# ML estimates (not first-principles results)

Im-3m V(100) on P63mc InN(0001)B, fit 2; ML-r2SCAN+rVV10 (remark: this method failed a lab check); work of separation per unit area 4.71 J m-2
Sr3As4(010) (Fdd2) with a BaAl2Te4(100) (P4/nbm) overlayer; ML-r2SCAN+rVV10 (remark: this method failed a lab check); work of separation per unit area 0.41 J m-2
Mg2Si(110) (Fm-3m) with a SmRh(110) (Pm-3m) overlayer; ML-r2SCAN+rVV10 (remark: this method failed a lab check); work of separation per unit area 2.09 J m-2
SnO2(100) (P4_2/mnm) with an YZn(100) (Pm-3m) overlayer, coincidence cell 2; ML-r2SCAN+rVV10 (remark: this method failed a lab check); work of separation per unit area 4.60 J m-2
ZnF2(100) (P4_2/mnm) with a BN(0001) (P6_3/mmc) overlayer; ML-r2SCAN+rVV10 (remark: this method failed a lab check); work of separation per unit area 0.25 J m-2
Hf2Si(101) (I4/mcm) with a ScGe(001) (Cmcm) overlayer; ML-r2SCAN+rVV10 (remark: this method failed a lab check); work of separation per unit area 2.69 J m-2
In4Sn3O12(001) (P-1) with a SnS2(0001) (P-3m1) overlayer; ML-r2SCAN+rVV10 (remark: this method failed a lab check); work of separation per unit area 0.40 J m-2
Cs2O(0001) (R-3m) with a ZrO2(111) (Fm-3m) overlayer; ML-r2SCAN+rVV10 (remark: this method failed a lab check); work of separation per unit area 0.32 J m-2
RbSmSe2(0001) (R-3m) with a Ca4P2O(101) (I4/mmm) overlayer; ML-r2SCAN+rVV10 (remark: this method failed a lab check); work of separation per unit area 0.68 J m-2
GaAsO4(0001) (P3_121) with a MoP2(021) (Cmc2_1) overlayer; ML-r2SCAN+rVV10 (remark: this method failed a lab check); work of separation per unit area 1.09 J m-2
MoB2(10-14) (R-3m) with a Li2PdO2(011) (Immm) overlayer; ML-r2SCAN+rVV10 (remark: this method failed a lab check); work of separation per unit area 1.63 J m-2
P42/nmc ZrO2(001) on Pm-3m PbTiO3(100); ML-r2SCAN+rVV10 (remark: this method failed a lab check); work of separation per unit area 1.52 J m-2
F-43m GaN(100) on I4/mmm Na4OI2(001); ML-r2SCAN+rVV10 (remark: this method failed a lab check); work of separation per unit area 0.88 J m-2
Ru(0001) (P6_3/mmc) with a HfN(100) (Fm-3m) overlayer, coincidence cell 3; ML-r2SCAN+rVV10 (remark: this method failed a lab check); work of separation per unit area 3.55 J m-2
Ag2SeO4(001) (Fddd) with a MoO2(100) (P4_2/mnm) overlayer; ML-r2SCAN+rVV10 (remark: this method failed a lab check); work of separation per unit area 0.91 J m-2
Pm-3m AuZn(111) on Fm-3m NaCl(100); ML-r2SCAN+rVV10 (remark: this method failed a lab check); work of separation per unit area 0.45 J m-2
GaN(110) (F-43m) with a NaI(100) (Fm-3m) overlayer; ML-r2SCAN+rVV10 (remark: this method failed a lab check); work of separation per unit area 0.52 J m-2
Cmcm HfSi2(001) on C2/c Ta2O5(100); ML-r2SCAN+rVV10 (remark: this method failed a lab check); work of separation per unit area 1.13 J m-2
Ge(111) (Fd-3m) with a PtSi(011) (Pnma) overlayer; ML-r2SCAN+rVV10 (remark: this method failed a lab check); work of separation per unit area 2.12 J m-2
Fddd InOF(100) on Fm-3m HfO2(111); ML-r2SCAN+rVV10 (remark: this method failed a lab check); work of separation per unit area 1.91 J m-2
LaOF(001) (P4/nmm) with a La2Hf2O7(110) (Fd-3m) overlayer; ML-r2SCAN+rVV10 (remark: this method failed a lab check); work of separation per unit area 1.06 J m-2
Pnma PdSi(101) on Fd-3m C(110), fit 3; ML-r2SCAN+rVV10 (remark: this method failed a lab check); work of separation per unit area 3.32 J m-2
Ba3MgNb2O9(01-11) (P-3m1) with a Mo2C(111) (Pbcn) overlayer; ML-r2SCAN+rVV10 (remark: this method failed a lab check); work of separation per unit area 2.41 J m-2
ZnO(11-20) (P6_3mc) with a CaCrO4(100) (I4_1/amd) overlayer; ML-r2SCAN+rVV10 (remark: this method failed a lab check); work of separation per unit area 0.80 J m-2